# Values estimated by a neural network for materials that may not exist

| crystal | space group | system | functional | result |
|---|---|---|---|---|
| Ca₂Pd₄GeP₃ (1 1 3) surface | P4̄m2, No. 115 | - | an ML model of the study of adsorption in HSE06+D4 (starting from r2SCAN's structures) | hydrogen adsorption energy E_ads at the HSE06-D4 level -0.33 eV |
| PdNi2Sn | Pmmn | (001) surface | ML-RPBE | *OH adsorption energy ΔE from RPBE 0.51 eV |
| ScMg3Ag2 | Pmc21 | (010) surface | ML-RPBE | RPBE ΔE_ads(*N) -1.28 eV |
| TiVTc₂ (1 1 1) surface | P4/mmm, No. 123 | - | ML-r2SCAN meta-GGA | energy of oxygen adsorption with the regularized-restored SCAN (r²SCAN) functional -2.22 eV |